To the reader: each result here is what a machine-learned model estimates the named functional would give, not a calculation or measurement. Some random noise has been added.

The ML-predicted r2SCAN data give the segregation energy per atom (most stable interface position minus a position inside the semiconductor) for one P atom in place of a host Si atom at the interface that SiGe(001) forms with ZrGe2 (C49) (remark: an idealized interface) as -0.1 eV.
For a complex of Na substituting for Ga and an extra Ru atom between lattice sites at nearest-neighbour separation in zinc-blende GaP, the ML-predicted HSE06 pair dissociation energy (energy needed to split the neutral pair into isolated neutral defects) is 3.1 eV.
The predicted relaxed separation work (lower of the values for leaving the impurity on the film or on the substrate) for an overlayer of Ni(111) on TaN(001) (rock salt structure) with B at 0.61 monolayer coverage at the buried interface (remark: this method has passed no lab check, and failed one on pairs that react), using ML-predicted r2SCAN+rVV10, is 3.07 J/m2.
The ML-predicted HSE06 result for the binding energy (drop in energy from two distant neutral defects to one neutral pair) of an interstitial O atom in the first coordination shell of Mg at a site normally held by Zr in ZrO2 (P21/c) is 0.5 eV.
For the Ag_i defect taken up by the V_O defect in fluorite CeO2, the neutral-pair binding energy (positive when the pair is more stable than its separate neutral parts) at the ML-predicted HSE06 level of theory is 1.30 eV.
In ML-predicted HSE06, the pair binding strength (energy by which the neutral pair lies below its separate neutral constituents) associated with P substituting for O immediately neighbouring the Pt_i defect in anatase TiO2 is 3.2 eV.
In this work, the segregation energy (best interface site versus semiconductor bulk, negative values favour pile-up) for In on a host lattice site at the interface that Si(110) forms with Zr5Ge3 (Mn5Si3 type) (remark: an idealized interface) at the ML-predicted r2SCAN level is -1.2 eV.
Based on ML-predicted HSE06, the pair binding energy (neutral charge states, negative if unbound) for an interstitial Al atom directly beside a vacancy left by a missing Se atom in bulk 2H-WSe2 is estimated at 2.5 eV.
This section concerns the Ag_i defect at the interface of Ba on Si(001) (remark: an idealized interface), whose segregation energy (negative when the best interface site is more stable than a site inside the semiconductor) in ML-predicted r2SCAN is -3.30 eV.
Modelling substitutional Zr on the Ge site directly beside one P atom in place of a host Si atom in SiGe, ordered as zinc blende (the real alloy is random) with ML-predicted HSE06, one finds that the binding energy (separated minus paired, all defects neutral) is 1.16 eV.
Within ML-predicted r2SCAN, the interface segregation energy for the N_i defect at the Si(001) face beneath a layer of Os (remark: an idealized interface) comes to -2.46 eV.
For a system consisting of the Ru_Ge substitutional defect in the first coordination shell of P occupying one O site in rutile GeO2, the ML-predicted HSE06 binding energy (neutral pair relative to its separate neutral parts, positive if bound) is 1.9 eV.
Result for the Be(0001)/rutile-type MgF2(101) boundary decorated with 1.4e15 H atoms per square centimetre (remark: this method failed a lab check: a work of adhesion's change between two substrates), ML-predicted r2SCAN+rVV10 level, relaxed work of separation: about 0.3 J/m².
We report the ML-predicted r2SCAN interface segregation energy for one Ta atom in an interstitial position at the interface that Si(001) forms with NbC (remark: an idealized interface) as -2.1 eV.
Modelling the W interstitial and H on the P sublattice side by side in zinc-blende InP with ML-predicted HSE06, one finds that the binding energy (energy released when two neutral defects form a neutral pair) is 2.2 eV.
